Predictions of a model fitted to DFT for possibly hypothetical materials (not first-principles results).

Formula & Functional & Remark & E-modulus [GPa] \\
\hline
melt-quenched amorphous As$_{56}$Ge$_{20}$Se$_{24}$ & ML-r2SCAN+rVV10 & a learned potential made the glass & 28.7 \\